{"formula": "glassy CoTaN (atomic ratio Co:Ta:N = 34:10:56)", "xc": "ML-r²SCAN", "remark": "a learned potential made the glass", "density [g/cm³]": 7.04}
{"formula": "glassy Hf–Lu–O (31.9 at.% Hf, 1.7 at.% Lu and 66.4 at.% O)", "xc": "ML-r²SCAN+rVV10", "remark": "a learned potential made the glass", "density [g/cm³]": 9.53}
{"formula": "glassy GeTeSe (atomic ratio Ge:Te:Se = 16:68:16)", "xc": "ML-r²SCAN+rVV10", "remark": "a learned potential made the glass", "density [g/cm³]": 5.28}
{"formula": "amorphous Hf53Si26B21 oxide", "xc": "ML-r²SCAN+rVV10", "remark": "a learned potential made the glass", "density [g/cm³]": 6.07}
{"formula": "amorphous Ge34S51Te15", "xc": "ML-r²SCAN+rVV10", "remark": "a learned potential made the glass", "density [g/cm³]": 3.46}
{"formula": "amorphous Nb66Hf34 oxide", "xc": "ML-r²SCAN+rVV10", "remark": "a learned potential made the glass", "density [g/cm³]": 5.70}
{"formula": "glassy InAgAsSe (atomic ratio In:Ag:As:Se = 11:4:3:82)", "xc": "ML-r²SCAN+rVV10", "remark": "a learned potential made the glass", "density [g/cm³]": 4.86}
{"formula": "glassy Si–B–Al–O (23.3 at.% Si, 6.7 at.% B, 5.3 at.% Al and 64.7 at.% O)", "xc": "ML-r²SCAN+rVV10", "remark": "a learned potential made the glass", "density [g/cm³]": 2.19}
{"formula": "glassy Sn–Zn–Al–O (23.8 at.% Sn, 10.1 at.% Zn, 3.4 at.% Al and 62.8 at.% O)", "xc": "ML-r²SCAN+rVV10", "remark": "a learned potential made the glass", "density [g/cm³]": 6.17}
{"formula": "amorphous Zr57La20Ti15Si8 oxide", "xc": "ML-r²SCAN+rVV10", "remark": "a learned potential made the glass", "density [g/cm³]": 5.24}
{"formula": "glassy In–Zn–Hf–Sn–O (15.6 at.% In, 12.4 at.% Zn, 6.4 at.% Hf, 5.6 at.% Sn and 59.9 at.% O)", "xc": "ML-r²SCAN+rVV10", "remark": "a learned potential made the glass", "density [g/cm³]": 7.03}
{"formula": "glassy ZnGeSe (atomic ratio Zn:Ge:Se = 6:47:47)", "xc": "ML-r²SCAN+rVV10", "remark": "a learned potential made the glass", "density [g/cm³]": 4.83}
{"formula": "amorphous Ni32Co18P39Al11", "xc": "ML-r²SCAN", "remark": "a learned potential made the glass", "density [g/cm³]": 5.95}
{"formula": "glassy Al–Hf–Mg–Si–O–N (26.5 at.% Al, 8.4 at.% Hf, 4.6 at.% Mg, 2.5 at.% Si, 41.1 at.% O and 16.8 at.% N)", "xc": "ML-r²SCAN+rVV10", "remark": "a learned potential made the glass", "density [g/cm³]": 4.77}
{"formula": "glassy GaSe (atomic ratio Ga:Se = 31:69)", "xc": "ML-r²SCAN+rVV10", "remark": "a learned potential made the glass", "density [g/cm³]": 4.58}
{"formula": "amorphous Al71Hf18Zr11 oxide", "xc": "ML-r²SCAN+rVV10", "remark": "a learned potential made the glass", "density [g/cm³]": 4.91}
{"formula": "glassy GeAsSeS (atomic ratio Ge:As:Se:S = 5:16:71:8)", "xc": "ML-r²SCAN+rVV10", "remark": "a learned potential made the glass", "density [g/cm³]": 4.11}
{"formula": "glassy NiWSiN (atomic ratio Ni:W:Si:N = 73:4:6:17)", "xc": "ML-r²SCAN", "remark": "a learned potential made the glass", "density [g/cm³]": 8.56}
{"formula": "amorphous S63Si37 oxide", "xc": "ML-r²SCAN+rVV10", "remark": "a learned potential made the glass", "density [g/cm³]": 2.64}
{"formula": "amorphous Zn52Al48 oxide", "xc": "ML-r²SCAN+rVV10", "remark": "a learned potential made the glass", "density [g/cm³]": 4.19}
{"formula": "glassy Te–Ca–O (29.3 at.% Te, 6 at.% Ca and 64.7 at.% O)", "xc": "ML-r²SCAN+rVV10", "remark": "a learned potential made the glass", "density [g/cm³]": 5.23}
{"formula": "glassy CoSiB (atomic ratio Co:Si:B = 54:15:31)", "xc": "ML-r²SCAN", "remark": "a learned potential made the glass", "density [g/cm³]": 7.19}
{"formula": "glassy GeAsTe (atomic ratio Ge:As:Te = 42:12:46)", "xc": "ML-r²SCAN+rVV10", "remark": "a learned potential made the glass", "density [g/cm³]": 5.39}
{"formula": "glassy Hf–Ti–Sc–Zr–O (24.7 at.% Hf, 4.7 at.% Ti, 2.7 at.% Sc, 1.7 at.% Zr and 66.2 at.% O)", "xc": "ML-r²SCAN+rVV10", "remark": "a learned potential made the glass", "density [g/cm³]": 8.21}